According to ML-DFT (r2SCAN), the (20-1) facet of SnO2 [C2/m, No. 12] has an ionization potential of 8.05 eV.
According to ML-DFT (r2SCAN), the (332) facet of Mg2AlThN4H [I4/mcm, No. 140] has an ionization potential of 3.85 eV.
According to ML-DFT (r2SCAN), the (0001) facet of GdAgS2 [R-3m, No. 166] has an ionization potential of 5.17 eV.
At the ML-r²SCAN+rVV10 level, the (122) facet of BaCuCl3 [Pnma, No. 62] shows an ionization potential of 4.85 eV.
According to ML-DFT (r2SCAN), the (001) facet of Li2CdSiS4 [I-42m, No. 121] has an ionization potential of 5.21 eV.
At the ML-DFT (r2SCAN) level, the (11-1) surface of GdWO4 [P2/c] shows an ionization potential of 4.23 eV.
According to ML-DFT (r2SCAN), the (100) facet of GeAs2Se3 [P4_12_12, No. 92] has an ionization potential of 5.39 eV.
According to ML-DFT (r2SCAN), the (2-1-12) facet of MnZr2S6 [P-31m, No. 162] has an ionization potential of 6.25 eV.
At the ML-DFT (r2SCAN) level, the (001) surface of PbGeO4 [I-4] shows an ionization potential of 8.28 eV.
According to ML-r²SCAN+rVV10, the (011) surface of Te3SeBrCl3 [P1] has an ionization potential of 6.46 eV.
According to ML-DFT (r2SCAN), the (011) surface of RbTi4Ta2N9 [P-1] has an ionization potential of 4.60 eV.
According to ML-r²SCAN+rVV10, the (100) facet of Na2PaTe3 [C2/m, No. 12] has an ionization potential of 3.46 eV.
At the ML-r²SCAN+rVV10 level, the (111) facet of ordered AlAs0.5Sb0.5 [P-4m2, No. 115] shows an ionization potential of 5.13 eV.
According to ML-DFT (r2SCAN), the (110) facet of Pt2Al2O7 [Fd-3m, No. 227] has an ionization potential of 6.20 eV.
At the ML-DFT (r2SCAN) level, the (100) facet of ZnSnV2O8 [I-4m2, No. 119] shows an ionization potential of 8.19 eV.
According to ML-r²SCAN+rVV10, the (1-12) surface of Ca2MoSe3 [P-1] has an ionization potential of 3.86 eV.
According to ML-r²SCAN+U, the (112) surface of Ag2MnTeO6 [Imma] has an ionization potential of 5.99 eV.
At the ML-DFT (r2SCAN) level, the (111) facet of K7Ba5Cu7O12 [P1, No. 1] shows an ionization potential of 2.41 eV.
According to ML-DFT (r2SCAN), the (100) facet of CuOF [P2_1/c, No. 14] has an ionization potential of 7.49 eV.
According to ML-r²SCAN+rVV10, the (010) surface of BaCe2Se5 [P21/c] has an ionization potential of 4.90 eV.
According to ML-DFT (r2SCAN), the (010) surface of YMoN3 [C2/c] has an ionization potential of 5.77 eV.
According to ML-DFT (r2SCAN), the (100) facet of Na2CuF6 [P2_1/c, No. 14] has an ionization potential of 8.44 eV.
According to ML-r²SCAN+rVV10, the (101) facet of Na2Mg(MoO3)2·2H2O [P-1, No. 2] has an ionization potential of 4.12 eV.
According to ML-r²SCAN+U+rVV10, the (01-1) facet of Ga2CoRhO6 [P-1, No. 2] has an ionization potential of 5.81 eV.